Machine-learning estimates, not calculations

Within surrogate HSE06, Ag on Y's site next to interstitial H in cubic Y2O3 (space group Ia-3) (remark: shallow levels aren't counted) is found to have a +1/0 ionization level above the VBM of 0.93 eV.
Within ML-estimated HSE06, Re replacing a W atom next to Re replacing a W atom in 2H-WSe2 (remark: shallow levels aren't counted) is found to have a E_C − ε(+1/0) of 0.71 eV.
Cu on Hf's site next to Sr on Hf's site in polar orthorhombic HfO2 was studied in ML-estimated HSE06 (remark: shallow levels aren't counted), where its transition level for 0/-1 relative to the VBM equals 0.97 eV.
Within ML-estimated HSE06, a nearest-neighbor pair of zinc substituting for silicon and titanium replacing a silicon atom in 4H-SiC is found to have a complex binding energy, Ti_Si(0) + Zn_Si(0) → Ti_Si–Zn_Si(0) of 0.13 eV.
A complex of a nitrogen atom occupying an oxygen lattice site and vanadium in an interstitial position in β-Ga2O3 (space group C2/m, monoclinic) was studied in surrogate hybrid DFT (HSE06), where its binding energy (positive if they attract) (N_O(+1) + vanadium_i(+3) → N_O–vanadium_i(+4)) equals -0.41 eV.
The nearest-neighbour configuration of the Cr interstitial and Si occupying one N site in wurtzite GaN was studied in estimated HSE06 (remark: shallow levels aren't counted), where its transition level above valence band (+1/0) equals 2.47 eV.
Interstitially diffusing Cr, q = +2 in TiO2 (space group P42/mnm) (rutile) was studied in estimated r2SCAN, where its migration barrier equals 1.6 eV.
Within ML-estimated r2SCAN, mobile interstitial Co with charge +1 in monoclinic ZrO2 is found to have a diffusion barrier of 2.65 eV.
Within ML-predicted HSE06, a complex of silver in place of one germanium atom and a lithium atom at an interstitial site in germanium is found to have a complex binding energy for total charge -1 of 0.81 eV.
Within estimated HSE06, a single N atom replacing Si and one Ge atom in place of a host Si atom side by side in β-Si3N4 is found to have a binding energy for Ge_Si(0) + N_Si(+2) → Ge_Si–N_Si(+2) of 0.22 eV.
Within ML-estimated HSE06, a nearest-neighbor pair of an Au atom occupying a Si site and Al replacing a Si atom in silicon is found to have a binding energy (positive if they attract) (Al_Si(-1) + Au_Si(0) → Al_Si–Au_Si(-1)) of 0.71 eV.
The Na_Ga-H_i complex in zinc-blende GaAs was studied in ML-predicted HSE06, where its binding energy evaluated at mid-gap equals 1.3 eV.
Within estimated HSE06, the 1NN complex of P occupying one N site with the V_N defect in wurtzite AlN (space group P63mc) (remark: shallow levels aren't counted) is found to have a -1/-2 level, VBM-referenced of 5.38 eV.
Fe substituting for In immediately neighbouring Nb at a site normally held by In in crystalline InGaZnO4, with Ga and Zn ordered in rows was studied in estimated HSE06, where its binding energy for all-neutral constituents equals 1.26 eV.
A complex of an extra, interstitial F atom and a Li interstitial in α-quartz SiO2 was studied in ML-estimated HSE06, where its energy released by the reaction F_i(-1) + Li_i(-1) → F_i–Li_i(-2) equals -0.19 eV.
The Si_O-Y_Ge complex in alpha-quartz GeO2 (space group P3121) was studied in ML-predicted HSE06, where its Fermi-level-dependent binding energy at the conduction band's bottom equals -0.75 eV.
Ga occupying one Sr site paired with one Ga atom in place of a host Sr atom at nearest-neighbour distance in tetragonal SrTiO3 was studied in estimated HSE06, where its binding energy in the neutral charge state equals 0.3 eV.
Within ML-predicted HSE06, the Ge_W-Ti_W complex in 2H-WS2 (remark: shallow levels aren't counted) is found to have a transition level above valence band (-2/-3) of 1.32 eV.
Br in interstitial configuration in charge state -1 in Sc2O3 (space group Ia-3) (bixbyite) was studied in ML-estimated r2SCAN, where its migration barrier equals 1.66 eV.
Within ML-HSE06, Ti at a site normally held by In with a vacancy on the In sublattice as its nearest neighbour in zinc-blende InP (space group F-43m) is found to have a binding energy when E_F lies at mid-gap of 0.81 eV.
Within ML-estimated r2SCAN, C_i in the -2 charge state in orthorhombic Si2N2O is found to have a migration enthalpy of 1.92 eV.
Substitutional indium on the hafnium sublattice paired with scandium on the hafnium site in HfZrO4 (space group Pc) (an ordered alloy) was studied in ML-estimated HSE06 (remark: shallow levels aren't counted), where its transition level for +1/0 relative to the VBM equals 0.51 eV.
Gallium in place of one lanthanum atom paired with a nickel interstitial in A-La2O3 was studied in estimated HSE06, where its binding energy (positive if they attract) (Ga_La(0) + Ni_i(+1) → Ga_La–Ni_i(+1)) equals 0.73 eV.
Within estimated HSE06, one Ag atom in place of a host Hf atom next to Re at a site normally held by Si in hafnon, HfSiO4 (remark: shallow levels aren't counted) is found to have a distance of the -1/-2 level below the conduction band of 3.48 eV.